Estimates for ideal, clean interfaces

Within surrogate r2SCAN+rVV10, the TiSi2(021) [Cmcm]/hexagonal BaAg5(11-21) interface is found to have a work of separation of 1.89 J/m². I4/mmm Ba2ZnN2(001) on Fd-3m ZnGa2O4(100) was studied in surrogate r2SCAN+rVV10, where its work of separation equals 1.95 J/m². Within surrogate r2SCAN+rVV10, the tetragonal InGaAs2(112) [zincblende (110)]/body-centered cubic Ag3PO4(110) interface is found to have a work of separation of 1.12 J/m². the cubic Nb3Al2C(100)/monoclinic NbAs2(20-1) interface was studied in surrogate r2SCAN+rVV10, where its work of separation equals 2.8 J/m².